Estimated by a model fitted to DFT

Crystal & System & Theory & Binding energy (positive if they attract) (Se_Si(0) + Cu_i(+1) → Se_Si–Cu_i(+1)) [eV] \\
\hline
diamond cubic Si & Se on the Si sublattice with the Cu_i defect as its nearest neighbour & surrogate HSE06 & 0.64 \\